- BaCuIrO₅ (P-1): ML-r²SCAN K 74 GPa
- orthorhombic AgIr$_{4}$Rh$_{2}$ (Pma2, orthorhombic): ML-r²SCAN K 286 GPa
- rhombohedral Ga$_{3}$La$_{4}$ (R-3, rhombohedral): ML-r²SCAN K 44 GPa
- Ag6Si2O7 (P21): ML-r²SCAN K 76 GPa
- orthorhombic Au$_{4}$Ca$_{2}$Zn$_{5}$ (Fmmm, orthorhombic): ML-r²SCAN K 81 GPa
- BaYB5O10 (P-1): ML-r²SCAN K 64 GPa
- Ba2Ag2TeSeF2 (P4mm): ML-r²SCAN K 49 GPa
- tetragonal La$_{4}$Ru$_{5}$Ta (P4/mmm, tetragonal): ML-r²SCAN K 114 GPa